These calculated values have been blurred a little, so none is exact

formula & space group & system & method & remark & result \\
\hline
HfZrO$_4$ & No. 7 & vacancy-vacancy pair ($\mathrm{V_{Hf}}$–$\mathrm{V_{O}}$), modeled as an ordered alloy & approximate HSE06 & the host may rearrange around v_Hf–v_O(+2); a lower state of v_Hf–v_O(+2) may be missing; the host may rearrange around v_Hf–v_O(+1) & (+1/+2) charge transition level above the VBM 2.15 eV \\
alpha-Al$_2$O$_3$ & No. 167 & C-Zn pair ($\mathrm{C_{O}}$–$\mathrm{Zn_{Al}}$) & approximate HSE06 & - & (+1/+2) charge transition level above the VBM 2.84 eV \\
monoclinic HfO$_2$ & No. 14 & N-Cu pair ($\mathrm{N_{O}}$–$\mathrm{Cu_{i}}$) & approximate HSE06 & - & (+2/+4) charge transition level above the VBM 1.27 eV \\